Predictions of a model fitted to DFT for materials that may not exist:

compound & space group & system & method & remark & result \\
\hline
Tl2Pb3I8 & C2/m & (101) surface & ML-r2SCAN+rVV10 & - & surface energy per unit area 0.18 J/m^2 \\
KCd₃Ag₇PI₁₁ (001) & P1̄ & - & ML-r²SCAN & - & surface energy per unit area 0.06 J/m^2 \\
ZrAu₄Al₃ & R3̄m & - & ML-r²SCAN & - & compression modulus 137 GPa \\
Ti₃AlC(100)/Nb₃Sn(100) & - & - & ML-r2SCAN+rVV10 & this method failed a lab check & work of separation W_sep 3.81 J/m^2 \\
LiPtSbIn₂ & Cmc2₁ & - & ML-r²SCAN & - & free-carrier plasma frequency 3.84 eV \\
Ca2Y2Pt3 & R-3m & (01-12) surface & ML-r²SCAN & - & surface energy per unit area 0.88 J/m^2 \\
NaYTe₂ & R3̄m & - & ML-HSE06 & - & predicted band-gap energy 1.82 eV \\
amorphous La₀.₆₂Zr₀.₃₈O₁.₅₆₆N₀.₀₈₂ & - & - & ML-r2SCAN+rVV10 & a learned potential made the glass & Young's modulus E 94 GPa \\
Mg8SnGe7As12P4 & P1 & Si on Sn's site & ML-r2SCAN+rVV10 with HSE06 band edges & further charges may be stable & (0/+1) CTL above the VBM 0.01 eV \\
Ba₄Sr₂Zn₂InAu₃ & Pmmm & - & ML-r²SCAN & - & formation energy from the elements -0.54 eV atom⁻¹ \\
BePd deposited on CdSe(0001) & - & - & ML-r2SCAN with HSE06 band edges & this method failed a lab check & n-type Schottky barrier -0.21 eV \\
largely disordered Zn in contact with Al₂O₃ & - & - & ML-r²SCAN & a learned potential made the glass; this method failed a lab check & effective work function of the metal on the dielectric 3.96 eV \\
Pd₅Pt₅Au₂ (001) & P1̄ & - & ML-r²SCAN & - & workfunction 5.21 eV \\
In₀.₁₂₅Al₀.₆₈₇₅Ga₀.₁₈₇₅N/Mg₀.₁₈₇₅Zn₀.₈₁₂₅O heterostructure (substrate: GaN(0001)) & - & - & ML-HSE06 + spin-orbit coupling & this method failed a lab check & barrier height for electrons going from In₀.₁₂₅Al₀.₆₈₇₅Ga₀.₁₈₇₅N to Mg₀.₁₈₇₅Zn₀.₈₁₂₅O -0.53 eV \\
Ti₂Ta₂WN₆ & C2/m & - & ML-PBEsol & - & formation energy from the elements -1.26 eV atom⁻¹ \\
amorphous 43.9In₂O₃–48.5SiO₂–7.6Ga₂O₃ (mol%) & - & - & ML-r2SCAN+rVV10 & a learned potential made the glass & energy of formation from the elements -2.21 eV atom⁻¹ \\